Estimates for ideal, clean interfaces

compound; theory; remark; ideal work of separation [J m-2]
P4/nmm BaHCl(001) on Fm-3m LiBr(100); ML-r2SCAN+rVV10; -; 0.2
P4/nmm ZrS(001) on P4/mmm TiAl(101); ML-r2SCAN+rVV10; -; 1.7
fcc Co(110)/InP(110); ML-r2SCAN+rVV10; this method failed a lab check: work of separation; 2.7
CdAs2(100)/CdTe(111)A; ML-r2SCAN+rVV10; -; 0.8
AlInP2(100) [zincblende (110)]/rhombohedral MoS2(0001); ML-r2SCAN+rVV10; -; 0.3
HfB2(11-20)/Ba2OTe(001); ML-r2SCAN+rVV10; this method failed a lab check: work of separation; 1
Sb2Te(0001)/La2BiO2(101); ML-r2SCAN+rVV10; -; 0.9
Zr2InN(10-10)/CsPbF3(100); ML-r2SCAN+rVV10; this method failed a lab check: work of separation; 0.6